crystal; method; remark; result
AlGaAs (Al fraction 0.8125)/In0.5Al0.5As0.9375Sb0.0625 interface (substrate: InP(110)); ML-HSE06 with spin–orbit coupling; this method failed a lab check; barrier height for holes going from Al0.8125Ga0.1875As to In0.5Al0.5As0.9375Sb0.0625 -0.14 eV
In0.4375Al0.1875Ga0.375P/ZnSSe (Se fraction 0.5625) interface (substrate: GaAs(110)); ML-HSE06 with spin–orbit coupling; this method failed a lab check; barrier height for holes going from In0.4375Al0.1875Ga0.375P to ZnS0.4375Se0.5625 0.55 eV
AlGaP (Al fraction 0.5625)/AlGaP (Al fraction 0.75) interface (substrate: AlP(110)); ML-HSE06 with spin–orbit coupling; this method failed a lab check; barrier height for holes going from Al0.5625Ga0.4375P to Al0.75Ga0.25P 0.12 eV
InAlAs (In fraction 0.875)/GaSb interface (substrate: InP(001)); ML-HSE06 with spin–orbit coupling; this method failed a lab check; barrier height for holes going from In0.875Al0.125As to GaSb -0.80 eV
AlP/In0.875Ga0.125As0.25P0.75 interface (substrate: InAs(001)); ML-HSE06 with spin–orbit coupling; this method failed a lab check; barrier height for holes going from AlP to In0.875Ga0.125As0.25P0.75 -0.21 eV
InAsP (P fraction 0.4375)/AlAsSb (Sb fraction 0.125) interface (substrate: GaAs(001)); ML-HSE06 with spin–orbit coupling; this method failed a lab check; barrier height for holes going from InAs0.5625P0.4375 to AlAs0.875Sb0.125 0.35 eV
CdMgS (Cd fraction 0.0625)/SiGe (Ge fraction 0.4375) interface (substrate: GaAs(001)); ML-HSE06 with spin–orbit coupling; this method failed a lab check; barrier height for holes going from Cd0.0625Mg0.9375S to Si0.5625Ge0.4375 -2.28 eV
In0.375Ga0.625As0.125Sb0.875/In0.25Al0.75As0.1875Sb0.8125 interface (substrate: GaSb(001)); ML-HSE06 with spin–orbit coupling; this method failed a lab check; barrier height for holes going from In0.375Ga0.625As0.125Sb0.875 to In0.25Al0.75As0.1875Sb0.8125 0.41 eV
ZnSeTe (Te fraction 0.9375)/Zn0.125Mg0.875S0.125Se0.875 interface (substrate: ZnSe0.0625Te0.9375(110)); ML-HSE06 with spin–orbit coupling; this method failed a lab check; barrier height for holes going from ZnSe0.0625Te0.9375 to Zn0.125Mg0.875S0.125Se0.875 1.55 eV
In0.125Al0.125Ga0.75As/In0.5Al0.5P on GaAs0.125P0.875(001); ML-HSE06 with spin–orbit coupling; this method failed a lab check; barrier height for holes going from In0.125Al0.125Ga0.75As to In0.5Al0.5P 0.81 eV
Cd0.6875Mg0.3125Se0.625Te0.375/ZnSeTe (Te fraction 0.1875) interface (substrate: GaAs(001)); ML-HSE06 with spin–orbit coupling; this method failed a lab check; barrier height for holes going from Cd0.6875Mg0.3125Se0.625Te0.375 to ZnSe0.8125Te0.1875 0.29 eV
InP/GaAsSb (Sb fraction 0.625) interface (substrate: GaAs(001)); ML-HSE06 with spin–orbit coupling; this method failed a lab check; barrier height for holes going from InP to GaAs0.375Sb0.625 -1.06 eV